Surrogate-model predictions for possibly hypothetical materials (not calculations):

compound & symmetry & system & method & remark & result \\
\hline
Cd4TeSe3 & P-4m2 & - & ML-DFT-HSE06 & - & electronic contribution to the dielectric constant 6.35 \\
Bi2 O31 Pb7 Zn14 & Fmm2 & Zn_i diffusion, ion charge: 2, path: the easiest & ML-HSE06 on a learned potential's paths & - & E_mig 0.78 eV \\
Eu1 O14 Sn8 & Pbam & - & ML-DFT-HSE06 & - & estimated Eg 0.33 eV \\
ScWIr6 & P4/mmm & - & ML-DFT-r2SCAN & - & elastic shear modulus 201 GPa \\
C (111) [Fd-3m]/PbBrF (001) [P4/nmm] heterostructure & - & - & ML-r2SCAN+rVV10 with HSE06 band edges & - & VBO (film − the substrate) 0.43 eV \\
Ba1 Cu6 S5 Sr1 & R3m & - & ML-DFT-r2SCAN & - & mh* 0.94 mₑ \\
Al1 F14 In2 Na3 Tb2 & P-1 & - & ML-DFT-HSE06 & - & electronic contribution to the dielectric constant 2.49 \\
(10-11)-oriented F6 Mg1 Ti1 surface & R-3 & from the bulk band edges & ML-DFT-r2SCAN & - & valence band maximum below the vacuum level 11.08 eV \\
a-Ge–As–Sb–Se (8 at.% Ge, 30 at.% As, 24 at.% Sb and 38 at.% Se) & - & - & ML-r2SCAN+D3 & a learned potential made the glass & estimated band gap excluding tail states 1.33 eV \\
MgAg4Al & F-43m & - & ML-DFT-r2SCAN & - & bulk modulus B0 90 GPa \\
(101)-oriented La1 O3 Y1 surface & C2 & from the bulk band edges & ML-DFT-HSE06 & - & valence band maximum below the vacuum level 5.78 eV \\
V3Sb on top of 4H-SiC (000-1) & - & - & ML-r2SCAN with HSE06 band edges & this method failed a lab check & Ec − EF at the interface 1.41 eV \\
a-Ge–Te–S (42 at.% Ge, 53 at.% Te and 5 at.% S) & - & - & ML-r2SCAN+rVV10 & a learned potential made the glass & modulus of elasticity 25.9 GPa \\
a-Ga–Ge–Sb–Te (7 at.% Ga, 11 at.% Ge, 12 at.% Sb and 70 at.% Te) & - & - & ML-r2SCAN+D3 & a learned potential made the glass & formation energy E_f -0.01 eV atom⁻¹ \\
Ga2O3 (100) (β-gallia structure) with a Ru (0001) overlayer & - & - & ML-r2SCAN+rVV10 with HSE06 band edges & - & Ec − EF at the interface 0.56 eV \\
Ag6W3O8(TeO3)4 & C2/c & Ti on O's site & ML-r2SCAN with HSE06 band edges & further charges may be stable & (0/−) charge transition level above the VBM 2.21 eV \\
MoP2 (010) [Cmc21]/SrAu2O4 (100) [I41/a] & - & - & ML-r2SCAN+rVV10 with HSE06 band edges & this method failed a lab check & Ec − EF at the interface 1.11 eV \\
BaSO4 (001) (baryte structure) with an In (101) overlayer & - & - & ML-r2SCAN+rVV10 & this method failed a lab check & interface separation energy 0.31 J/m2 \\
Zr6Sn3Sb4 & P-6m2 & (10-11) surface & ML-DFT-r2SCAN & - & WF 4.19 eV \\
P3 Rb8 Sb4 Si1 Yb8 & P4mm & pair of P_Rb and Rb_P antisite defects, charge: 0 & ML-r2SCAN+rVV10 & - & energy cost of swapping two nearby atoms 2.83 eV \\
ErGa2 on InGaP2(001) & - & - & ML-DFT-r2SCAN & - & interface energy per unit area -0.02 J/m2 \\
Li1 O4 Rb1 Te1 & Cc & Fe substituting for Li & ML-DFT-HSE06 & further charges may be stable & (+/0) charge transition level above the VBM 4.11 eV \\
Ti-terminated TiB2 (0001) (aluminium diboride structure) with a Nb (110) overlayer & - & - & ML-r2SCAN+rVV10 & this method failed a lab check & interface separation energy 4.80 J/m2 \\
Ba3 Cr1 Li2 Mg1 & C2/m & - & ML-DFT-r2SCAN & - & bulk modulus B0 12.8 GPa \\